Estimates for ideal, clean interfaces

Compound & Functional & Remark & Interfacial work of separation [J/m2] \\
\hline
cubic Nb3Ge (100) covered by cubic Mo3Ge (100) & ML-predicted r2SCAN+rVV10 & - & 4.76 \\
tetragonal SnO (001) covered by oP10-CrB4 (101) & ML-predicted r2SCAN+rVV10 & this method failed a lab check: work of separation & 1.58 \\
orthorhombic SrGd2O4 (001) covered by face-centered cubic Ag (110) & ML-predicted r2SCAN+rVV10 & this method failed a lab check: work of separation & 0.91 \\
hexagonal BaAg5 (0001) covered by cubic SrTl (110) & ML-predicted r2SCAN+rVV10 & - & 1.55 \\
hexagonal BN (0001) covered by B2 TiRe (111) & ML-predicted r2SCAN+rVV10 & this method failed a lab check: work of separation & 0.9 \\
hexagonal NbN (10-10) covered by tetragonal HfH2 (101) & ML-predicted r2SCAN+rVV10 & - & 3.37 \\
Fm-3m YB12(100) on Fm-3m Cu(111) & ML-predicted r2SCAN+rVV10 & - & 2.98 \\
trigonal PtS2 (0001) covered by cubic VH2 (111) & ML-predicted r2SCAN+rVV10 & this method failed a lab check: work of separation & 1.04 \\
orthorhombic perovskite SrRuO3 (010) covered by rhombohedral Y2C (10-14) & ML-predicted r2SCAN+rVV10 & - & 4.04 \\
hexagonal TaB2 (10-11) covered by bcc Nb (110) & ML-predicted r2SCAN+rVV10 & - & 4.17 \\
perovskite KMgH3 (110) covered by rhombohedral SmSI (0001) & ML-predicted r2SCAN+rVV10 & - & 0.22 \\
orthorhombic Sr2SnS4 (010) covered by tetragonal KrF2 (112) & ML-predicted r2SCAN+rVV10 & - & 1.42 \\
cubic ZnS (100) covered by hexagonal MnAs (10-10) & ML-predicted r2SCAN+rVV10 & this method failed a lab check: work of separation & 0.75 \\
P6/mmm AlB2(10-12) on P63/mmc MnBi(10-10) & ML-predicted r2SCAN+rVV10 & - & 1.68 \\
tetragonal TiAl3 (101) covered by cubic HoTl (100) & ML-predicted r2SCAN+rVV10 & - & 2.91 \\
Fm-3m Ag(100) on I-42d CdGeAs2(100) & ML-predicted r2SCAN+rVV10 & this method failed a lab check: work of separation & 1.21 \\
tetragonal AuI (001) covered by tetragonal Ba2HfS4 (001) & ML-predicted r2SCAN+rVV10 & - & 0.28 \\
β′-TaRu (111) covered by AuCu3-type TmIn3 (100) & ML-predicted r2SCAN+rVV10 & - & 3.47 \\
hexagonal Hf5Ge3 (10-11) covered by orthorhombic TiGe2 (111) & ML-predicted r2SCAN+rVV10 & - & 2.97 \\
monoclinic Ta2Te3 (20-1) covered by β-Ta2N (10-10) & ML-predicted r2SCAN+rVV10 & - & 1.51 \\
Cmcm YGe(001) on P63/mmc K3Sb(0001) & ML-predicted r2SCAN+rVV10 & this method failed a lab check: work of separation & 0.73 \\
cubic TaN (100) covered by cubic ZrIr3 (100) & ML-predicted r2SCAN+rVV10 & - & 4.53 \\
tetragonal HgCdTe2 (112) [zincblende (110)] covered by trigonal PtSe2 (0001) & ML-predicted r2SCAN+rVV10 & this method failed a lab check: work of separation & 0.27 \\
I4/mmm TiGa3(112) on Pm-3m VRh3(100) & ML-predicted r2SCAN+rVV10 & - & 4.61 \\